Output of a DFT surrogate (not simulated directly).

monolayer GaSe on Bi(01-12) by ML-r2SCAN+rVV10 => unrelaxed work of separation 0.28 J/m²
AgRuS<sub>3</sub> (P2<sub>1</sub>/c), neutral ruthenium vacancy defect (v<sub>Ru</sub>), Ru-rich chemical potentials by ML-r2SCAN+rVV10 => formation energy 2.24 eV
TiAl3 on Ge(110) by ML-DFT-r2SCAN => interface energy 1.01 J/m²
CoIrGe (Pnma) by ML-DFT-r2SCAN => formation energy -0.08 eV/atom
Sb<sub>2</sub>SiO<sub>5</sub> (P-4) by ML-r2SCAN+rVV10 => mean electron effective mass 1.14 m_e
Ce (001)/lithiophosphate-structured Li<sub>3</sub>PO<sub>4</sub> (110) stack by ML-r2SCAN+rVV10 with HSE06 band edges => electron barrier 2.84 eV
(10-1) CaMnP4O12 surface (C2/c, No. 15), from the bulk band edges by ML-r2SCAN+U => ionization energy 7.40 eV
Ba2CdIrO6 (P-1) by ML-PBEsol+U => static dielectric constant 24.8